Rough figures, taken from calculations and perturbed at random

Calculations on Pt on interstitial sites in the 0 charge state in InGaAs2 (ordered zinc-blende) with approximate r2SCAN yield an energy barrier for diffusion (excluding formation) (in all three dimensions) of 0.26 eV.

Calculations on diffusing Sn interstitials with charge +4 in garnet Y3Al5O12 with approximate HSE06 (remark: r2SCAN's barrier changed by -0.30 eV from the smaller supercell to the larger, so it may not be converged in the cell's size; In r2SCAN a form with the displaced host atom further from the guest, or the host further rearranged, lies up to 0.2 eV below the lowest compact form) yield an energy barrier for diffusion (excluding formation) (in all three dimensions) of 1.58 eV.

Calculations on the interstitial As atom in the -1 charge state in BN in P63/mmc (hexagonal) with approximate r2SCAN yield a migration barrier (within the (0 0 1) plane) of 0.45 eV.

Calculations on B_i [+1] in Ge in Fd-3m (diamond-cubic) with approximate r2SCAN yield a long-range migration barrier (in all three dimensions) of 0.07 eV.

With approximate r2SCAN, we obtain for La(Al) diffusing via V(Al) with charge -3 in θ-Al2O3 (remark: The r2SCAN search in the smaller supercell gave a path whose top lies 0.3 eV above this path's highest saddle in that same cell) a long-range migration barrier (along [0 1 0]) of 3.23 eV.

With approximate r2SCAN, we obtain for vacancy-mediated zirconium diffusion in HfO2 in Pca21 (polar orthorhombic, on Hf's site, paired with a vacancy of Hf, charge -4) (remark: The r2SCAN search in 96 sites also met a path whose top is at only about 2.3 eV) a kinetic barrier to long-range diffusion (within the (0 1 0) plane) of 2.85 eV.

Calculations on Au_Ti with a neighbouring V_Ti in TiC in Fm-3m (rock-salt) with approximate r2SCAN (remark: The search reached its limit of time before it had tried every likely hop, so a lower path is likelier than usual; The C atoms round a vacancy of Ti can bond to each other in many ways, of which a search meets only some) yield a diffusion barrier (in all three dimensions) of 5.85 eV.